Estimates for ideal, clean interfaces

{"formula": "Fm3̄m NiSi₂(110) on R3̄ SbI₃(101̄1)", "xc": "surrogate r2SCAN+rVV10", "remark": "this method failed a lab check: work of separation", "work of separation W_sep [J/m2]": 0.4}
{"formula": "R3̄m Sr₃P₂O₈(0001) on R3̄c Al₂O₃(011̄2)", "xc": "surrogate r2SCAN+rVV10", "work of separation W_sep [J/m2]": 1.3}
{"formula": "Pm3̄m ThTe(100) on Cmcm YSi(001)", "xc": "surrogate r2SCAN+rVV10", "work of separation W_sep [J/m2]": 2.4}
{"formula": "Fm3̄m CoSi₂(110) on I4̄2d CuGaS₂(101)", "xc": "surrogate r2SCAN+rVV10", "remark": "this method failed a lab check: work of separation", "work of separation W_sep [J/m2]": 1.4}
{"formula": "P4₂/mnm CrO₂(100) on Pm3̄n Nb₃Sn(110)", "xc": "surrogate r2SCAN+rVV10", "work of separation W_sep [J/m2]": 4.5}
{"formula": "Pbcn W₂C(010) on Cmcm Zr₃AlN(010)", "xc": "surrogate r2SCAN+rVV10", "work of separation W_sep [J/m2]": 4.6}
{"formula": "P-3m1 Ta2C(10-10) on P63mc CdS(10-10)", "xc": "surrogate r2SCAN+rVV10", "remark": "this method failed a lab check: work of separation", "work of separation W_sep [J/m2]": 2.6}
{"formula": "P6₃/mmc AlTi₄N₃(0001) on Immm RbO(011)", "xc": "surrogate r2SCAN+rVV10", "remark": "this method failed a lab check: work of separation", "work of separation W_sep [J/m2]": 0.6}